NaCs2P [Fm-3m] was studied in ML-r2SCAN+rVV10, quasi-harmonic to first order, where its r²SCAN orientation-averaged coefficient of linear thermal expansion at 300 K equals 34.8 ppm/°C.

C₃H₆O₂ [P3̄m1] was studied in ML-r2SCAN, quasi-harmonic to first order, where its r²SCAN orientation-averaged coefficient of linear thermal expansion at 300 K equals 27.0 ppm/°C.

Within ML-r2SCAN, quasi-harmonic to first order, CoSe [I4₁/a] is found to have a r²SCAN orientation-averaged coefficient of linear thermal expansion at 300 K of 10.4 ppm/°C.

LiPd2Tl [I4/mmm] was studied in ML-r2SCAN, quasi-harmonic to first order, where its r²SCAN orientation-averaged coefficient of linear thermal expansion at 300 K equals 20.2 ppm/°C.

Within ML-r2SCAN+rVV10, Th₃Te₂ [P1] is found to have an α_V/3 at 300 K of 9.3 ppm/°C.

Within ML-r2SCAN, quasi-harmonic to first order, Po₃Mo₂Pb₃O₁₃ [C2] is found to have a r²SCAN orientation-averaged coefficient of linear thermal expansion at 300 K of 12.0 ppm/°C.

Hf₂RhO₃ [P6̄2m] was studied in ML-r2SCAN, quasi-harmonic to first order, where its r²SCAN orientation-averaged coefficient of linear thermal expansion at 300 K equals 7.0 ppm/°C.

K₂AgSb₈Ru₂ [P6₃/mmc] was studied in ML-r2SCAN, quasi-harmonic to first order, where its r²SCAN orientation-averaged coefficient of linear thermal expansion at 300 K equals 14.6 ppm/°C.

AgIn₃Bi₂ [Cmcm] was studied in ML-r2SCAN+rVV10, where its α_V/3 at 300 K equals 20.6 ppm/°C.

Within ML-r2SCAN, quasi-harmonic to first order, Y₃SnN₂ [P6₃/mmc] is found to have a r²SCAN orientation-averaged coefficient of linear thermal expansion at 300 K of 9.2 ppm/°C.

Within ML-r2SCAN, quasi-harmonic to first order, CuIn2O4 [I-42d] is found to have a r²SCAN orientation-averaged coefficient of linear thermal expansion at 300 K of 6.3 ppm/°C.

Mg₃Sn₂C₃ [P2/m] was studied in ML-r²SCAN, where its α_V/3 at 300 K equals 11.0 ppm/°C.

Within ML-r2SCAN, quasi-harmonic to first order, U₃Bi₂S₄O₈ [C2/c] is found to have a r²SCAN orientation-averaged coefficient of linear thermal expansion at 300 K of 9.9 ppm/°C.

CaCu₅Ni₂ [C2/m] was studied in ML-r2SCAN, quasi-harmonic to first order, where its r²SCAN orientation-averaged coefficient of linear thermal expansion at 300 K equals 14.4 ppm/°C.

Y₂Al₃In₃N₈ [P2₁2₁2₁] was studied in ML-r²SCAN, where its α_V/3 at 300 K equals 4.8 ppm/°C.

HgMg7B16 [P6/mmm] was studied in ML-r2SCAN, quasi-harmonic to first order, where its r²SCAN orientation-averaged coefficient of linear thermal expansion at 300 K equals 9.5 ppm/°C.